Compound & Functional & ΔG$_{seg}$ at grain boundaries [eV] \\
\hline
solid solution of calcium in nickel at a temperature of 600 K & ML-DFT-r2SCAN & -1.6 \\
solid solution of tantalum in ruthenium at a temperature of 600 K & ML-DFT-r2SCAN & -0.3 \\
Se in Al at 750 K & ML-DFT-r2SCAN & -0.9 \\
solid solution of gallium in palladium at a temperature of 750 K & ML-DFT-r2SCAN & -0.2 \\
solid solution of iodine in copper at a temperature of 400 K & ML-DFT-r2SCAN & -1.3 \\
solid solution of tantalum in titanium at a temperature of 500 K & ML-DFT-r2SCAN & -0.2 \\
solid solution of potassium in cobalt at a temperature of 600 K & ML-DFT-r2SCAN & -1.9 \\
solid solution of niobium in tungsten at a temperature of 700 K & ML-DFT-r2SCAN & -0.3 \\
solid solution of tin in palladium at a temperature of 800 K & ML-DFT-r2SCAN & -0.2 \\
I-doped hcp-Co at 600 K & ML-DFT-r2SCAN & -1.2 \\
solid solution of sulfur in tantalum at a temperature of 650 K & ML-DFT-r2SCAN & -2.3 \\
solid solution of nitrogen in aluminum at a temperature of 650 K & ML-DFT-r2SCAN & -0.3 \\
Na in Au at 550 K & ML-DFT-r2SCAN & -0.2 \\
solid solution of gold in titanium at a temperature of 650 K & ML-DFT-r2SCAN & -0.3 \\
Pb in Ru at 550 K & ML-DFT-r2SCAN & -1.0 \\
solid solution of arsenic in platinum at a temperature of 750 K & ML-DFT-r2SCAN & -0.7 \\
K in Pd at 900 K & ML-DFT-r2SCAN & -0.9 \\
solid solution of palladium in cobalt at a temperature of 500 K & ML-DFT-r2SCAN & -0.3 \\
Re in Mo at 450 K & ML-DFT-r2SCAN & -0.4 \\
solid solution of bismuth in nickel at a temperature of 450 K & ML-DFT-r2SCAN & -1.2 \\
solid solution of hydrogen in palladium at a temperature of 450 K & ML-DFT-r2SCAN & -0.1 \\
solid solution of lead in rhodium at a temperature of 800 K & ML-DFT-r2SCAN & -0.9 \\
solid solution of arsenic in copper at a temperature of 650 K & ML-DFT-r2SCAN & -0.6 \\
solid solution of carbon in palladium at a temperature of 400 K & ML-DFT-r2SCAN & -0.3 \\
solid solution of hydrogen in palladium at a temperature of 600 K & ML-DFT-r2SCAN & -0.1 \\
Ta in Ni at 400 K & ML-DFT-r2SCAN & -0.5 \\
Be in Cu at 850 K & ML-DFT-r2SCAN & -0.4 \\
Zr in Au at 650 K & ML-DFT-r2SCAN & -0.2 \\
solid solution of zinc in ruthenium at a temperature of 850 K & ML-DFT-r2SCAN & -0.5 \\
solid solution of fluorine in molybdenum at a temperature of 500 K & ML-DFT-r2SCAN & -2.7 \\
solid solution of zirconium in ruthenium at a temperature of 650 K & ML-DFT-r2SCAN & -0.6 \\
Sn in Ta at 900 K & ML-DFT-r2SCAN & -0.4 \\